Estimates for ideal, clean interfaces

Calculations on Imma BaAg2(011) on Pnma GeSe(100) with estimated r2SCAN+rVV10 (remark: this method failed a lab check: work of separation) yield a work of interfacial separation of 0.84 J/m².
Calculations on Fm-3m NaCl(110) on Fm-3m CaS(100) with estimated r2SCAN+rVV10 yield a work of interfacial separation of 0.47 J/m².
With estimated r2SCAN+rVV10, we obtain for Fd-3m LuRh2(111) on Fd-3m YNi2(111) a work of interfacial separation of 4.81 J/m².
Calculations on PdHg(111) on a TaGe2(0001) substrate with estimated r2SCAN+rVV10 yield a work of interfacial separation of 2.65 J/m².
With estimated r2SCAN+rVV10, we obtain for CuTe(001) on a GaP(100) substrate (remark: this method failed a lab check: work of separation) a work of interfacial separation of 0.26 J/m².
With estimated r2SCAN+rVV10, we obtain for CaCl2(110) on a LaScO3(111) substrate a work of interfacial separation of 0.9 J/m².
With estimated r2SCAN+rVV10, we obtain for Au(111) deposited on NbC(001) (rock salt structure) (remark: this method has passed no lab check, and failed one on pairs that react) a work of separation (WoS) of 1.7 J/m².
With estimated r2SCAN+rVV10, we obtain for Ag3Sn(001) on a CaSc2O4(001) substrate (remark: this method failed a lab check: work of separation) a work of interfacial separation of 0.99 J/m².
Calculations on Tl(0001) deposited on HfN(001) (rock salt structure) with estimated r2SCAN+rVV10 (remark: this method has passed no lab check, and failed one on pairs that react) yield a work of separation (WoS) of 1.44 J/m².
Calculations on Sr3SnO(100) on a TiRu(111) substrate with estimated r2SCAN+rVV10 yield a work of interfacial separation of 2.51 J/m².
With estimated r2SCAN+rVV10, we obtain for Li2ZrF6(10-10) on a BP(110) substrate a work of interfacial separation of 0.29 J/m².
With estimated r2SCAN+rVV10, we obtain for Nd2O2Se(01-11) on a BiOI(001) substrate a work of interfacial separation of 0.42 J/m².
Calculations on R-3m Pt3Te4(0001) on P6/mmm YGa2(0001) with estimated r2SCAN+rVV10 yield a work of interfacial separation of 2.69 J/m².
Calculations on NbSe2(0001) on a Ba2PCl(0001) substrate with estimated r2SCAN+rVV10 (remark: this method failed a lab check: work of separation) yield a work of interfacial separation of 0.3 J/m².
Calculations on P-6m2 LiPd(10-10) on Fm-3m PbS(110) with estimated r2SCAN+rVV10 (remark: this method failed a lab check: work of separation) yield a work of interfacial separation of 1.7 J/m².
With estimated r2SCAN+rVV10, we obtain for LaNi2(111) on a Ba3SnO(111) substrate a work of interfacial separation of 1.36 J/m².
Calculations on Pt(001) deposited on PbWO4(001) (scheelite structure) with estimated r2SCAN+rVV10 (remark: this method failed a lab check: a work of adhesion's change between two substrates) yield a work of separation (WoS) of 0.84 J/m².
With estimated r2SCAN+rVV10, we obtain for NbRh3(111) on a HfW2(111) substrate a work of interfacial separation of 5.65 J/m².
With estimated r2SCAN+rVV10, we obtain for V2AlC(0001) on a CuSe2(010) substrate a work of interfacial separation of 3.22 J/m².
With estimated r2SCAN+rVV10, we obtain for SnS2(0001) on a Cu3AsS4(010) substrate a work of interfacial separation of 0.35 J/m².
With estimated r2SCAN+rVV10, we obtain for FeNi3(111) on a CaMg2Bi2(0001) substrate (remark: this method failed a lab check: work of separation) a work of interfacial separation of 1.77 J/m².
Calculations on Co2MnGe(111) on a trigonal La2O3(01-11) substrate with estimated r2SCAN+rVV10 (remark: this method failed a lab check: work of separation) yield a work of interfacial separation of 1.74 J/m².
With estimated r2SCAN+rVV10, we obtain for FeCo(110) on a Lu2Si2O7(110) substrate (remark: this method failed a lab check: work of separation) a work of interfacial separation of 1.13 J/m².
Calculations on LiZn(100) on an AuSn4(010) substrate with estimated r2SCAN+rVV10 yield a work of interfacial separation of 1.55 J/m².